Estimated by a model fitted to DFT

We ran ML-estimated r2SCAN+rVV10 on trigonal La2O3 (01-11) covered by rhombohedral NiCl2 (0001) and found that its work of separation is 0.39 J m⁻².

We ran ML-estimated r2SCAN+rVV10 on cubic K2SiF6 (111) covered by bct In (101) (remark: this method failed a lab check: work of separation) and found that its work of separation is 0.19 J m⁻².

We ran ML-estimated r2SCAN+rVV10 on kesterite-type Cu2ZnSnS4 (100) covered by tetragonal Pd4Se (110) (remark: this method failed a lab check: work of separation) and found that its work of separation is 2.23 J m⁻².

We ran ML-estimated r2SCAN+rVV10 on I-43m Li3NbO4(100) on Fm-3m CaS(100) and found that its work of separation is 0.58 J m⁻².